# Approximate values from a learned model for known or invented materials

Within ML-r2SCAN, Lu2Ba3O6 (C2/m, monoclinic) is found to have an enthalpy of formation of -3.23 eV atom⁻¹.

Ca3V2RuF12 (C2/c) was studied in ML-r2SCAN+U, where its enthalpy of formation equals -3.36 eV atom⁻¹.

Ca3CdO8 (P2, monoclinic) was studied in ML-r2SCAN, where its enthalpy of formation equals -1.74 eV atom⁻¹.

GeZn2 (Cmcm, orthorhombic) was studied in ML-r2SCAN, where its enthalpy of formation equals 0.10 eV atom⁻¹.